# A fitted model's guesses for possibly hypothetical materials (not calculations)

Pt (platinum), dilute Ge impurity | ML-DFT-r2SCAN | heat of solution from its element -0.72 eV
Fm-3m HfC(100) on Pnma Sr3SiO(100) | ML-r2SCAN+rVV10 (remark: this method failed a lab check) | work of separation 0.88 J/m²
a-SiO2 with a Mo3Pt overlayer | ML-DFT-r2SCAN (remark: a learned potential made the glass) | unrelaxed work of separation 1.34 J/m²
β-In0.5Ga1.5O3/β-AlGaO3 (substrate: β-Al0.5Ga1.5O3(−201)) | an ML model of a dielectric-dependent hybrid + spin-orbit coupling (remark: this method failed a lab check) | hole barrier from the first layer into the second 0.55 eV
K6Mg2Se9Si2Te (space group P-1) | ML-DFT-r2SCAN | shear modulus 8.9 GPa
C26H38N6S2 (space group P-1) | ML-r2SCAN+rVV10 | bulk modulus 11.7 GPa
O6PtSrTa (space group P312) | ML-DFT-r2SCAN | shear modulus 38.3 GPa
As5In6P3Rb6 (space group Pmn2_1) | ML-r2SCAN+rVV10 | hole mass 0.69 m_e
Na7SbSn (space group P4/mnc) | ML-r2SCAN+rVV10 | estimated band gap 0.00 eV
GdB2 on AlGaN2(000-1) | ML-r2SCAN with HSE06 band edges (remark: this method failed a lab check; 4f levels left out) | electron barrier 0.85 eV
FeInO3(100) surface (space group C2/m) | ML-DFT-r2SCAN | ionization energy 5.88 eV
Cd7MgTe8 (space group F-43m), substitutional calcium impurity at the magnesium site | ML-DFT-HSE06 (remark: further charges may be stable) | transition level above valence band (0/-1) 2.24 eV
FePt9Ga2 (space group P4/mmm), (001) surface | ML-DFT-r2SCAN | work function 4.80 eV
TiC (space group Fm-3m) | ML-r2SCAN, quasi-harmonic to first order | mean linear thermal expansion at 300 K by r2SCAN 6.0 10⁻⁶/K
PrOI (001)/orthorhombic BaTiO3 (100) heterojunction | ML-r2SCAN+rVV10 with HSE06 band edges (remark: 4f levels left out) | valence offset (film less substrate) -0.03 eV
CdGe4SeTe4 (space group P3m1) | ML-r2SCANh | electronic permittivity 20.7
BaMg3Mo6O16 (space group R-3m) | ML-DFT-r2SCAN | bulk modulus 140 GPa
CdIn2Te4 (cadmium indium telluride) (space group P-42m) | ML-r2SCAN and r2SCAN+rVV10 | electronic permittivity 8.5
ZnGeF6 (space group Fm-3m) | ML-DFT-r2SCAN | mean electron mass 0.49 m_e
Cr2AlC (0001) contact to CaF2 (111) | ML-r2SCAN+rVV10 with HSE06 band edges (remark: this method failed a lab check) | electron barrier 2.72 eV
Cu7Si3Sr2Ti (space group Pmm2) | ML-DFT-r2SCAN | estimated band gap 0.00 eV
GaAs0.8125Sb0.1875/In0.3125Al0.25Ga0.4375As0.4375Sb0.5625 (substrate: InP(001)) | ML-HSE06 + spin-orbit coupling (remark: this method failed a lab check) | electron barrier from the first layer into the second 0.40 eV
Na (110) on top of TaTe4 (100) | ML-r2SCAN+rVV10 (remark: this method failed a lab check) | work of separation 1.10 J/m²
Ca2Mg4Sb6Yb3 (space group P-1) | ML-DFT-r2SCAN | phonon-limited resistivity at 300 K 73 μΩ cm
4H-SiC (000-1) with a NiSb overlayer | ML-DFT-r2SCAN | interface energy 1.52 J/m²
Co4O7SrZr (space group Cmc2_1) | ML-r2SCAN+U | mean electron mass 2.69 m_e
CsSSb6Se12Sn3 (space group R-3m), antimony–tin anti-site defect pair, charge: 0 | ML-r2SCAN+rVV10 | energy to exchange two nearby atoms -0.02 eV
BaIn2Te4 (space group Cccm), antisite indium on the tellurium sublattice | ML-r2SCAN with HSE06 band edges (remark: further charges may be stable) | transition level above valence band (+1/0) 1.20 eV
Ir3Si (space group Pnma), neutral vacancy on the iridium sublattice, in the iridium-rich limit | ML-DFT-r2SCAN | defect formation energy 0.90 eV
Sr3CaO4 (space group Pm-3m), interstitial Cl | an ML model of the study of a defect (r2SCAN, against HSE06's band edges) (remark: further charges may be stable) | defect's formation energy in mid-gap, under the growth that favours it 4.05 eV
Cu4InTa3 (space group C2/m) | ML-DFT-r2SCAN | plasma frequency 4.20 eV
Cr3Si on BeTe(001) | ML-DFT-r2SCAN | interface energy 2.29 J/m²